Output of a DFT surrogate for possibly hypothetical materials (not simulated directly):

ML-DD-RSH-CAM run on monoclinic CuGeSiO₅ [C2/c], Si on the Ge site (remark: further charges may be stable) finished: (0/+) thermodynamic transition level above the valence band edge = 1.61 eV
ML-DD-RSH-CAM run on tetragonal NiGaS₂ [I-42d], Ni on the Ga site (remark: further charges may be stable) finished: (-/0) thermodynamic transition level above the valence band edge = 0.79 eV
ML-r2SCAN+rVV10 with HSE06 band edges run on GaAlSb2 [I-42d], Ge on Ga's site, in the growth that favours it most (remark: further charges may be stable) finished: formation energy for EF in the middle of the band gap = 0.73 eV
ML-r2SCAN+rVV10 run on monolayer ZrS₂/TaS₂ finished: ideal work of separation (unrelaxed) = 0.26 J m⁻²
ML-DD-RSH-CAM run on orthorhombic ScOCl [Pmmn], Mg-on-Sc substitution (remark: further charges may be stable) finished: (-/0) thermodynamic transition level above the valence band edge = 1.94 eV
ML-DFT-r2SCAN run on SnCa(TiO3)2 [R-3] finished: ΔEf = -2.91 eV atom⁻¹
ML-r2SCAN+rVV10 with HSE06 band edges run on Pnma LaAsTe(101) on Fm-3m K2SnCl6(100) finished: valence band offset ΔEv (positive if lower in the substrate) = 3.35 eV
ML-r2SCAN+rVV10 run on BaZrO₃(100)/BaSb₂O₆(10-12) (remark: this method failed a lab check) finished: work of separation = 1.59 J m⁻²
ML-DFT-r2SCAN run on Sc3CuFeS7 [P63] (remark: without LO-TO splitting) finished: top zone-centre optical mode = 383 1/cm
ML-r2SCAN+rVV10 with HSE06 band edges run on monolayer MoTe₂/Pd(111) (remark: this method failed a lab check) finished: electron barrier height = 0.87 eV
ML-r2SCAN+D3 run on amorphous As–Sb–Te (17 at.% As, 27 at.% Sb and 56 at.% Te) (remark: a learned potential made the glass) finished: energy of formation per atom = 0.04 eV atom⁻¹
ML-r2SCAN with HSE06 band edges run on cubic Ca₄Si₁₉PbO₄₄ [P23], N-on-O substitution (remark: further charges may be stable) finished: (-/0) thermodynamic transition level above the valence band edge = 2.32 eV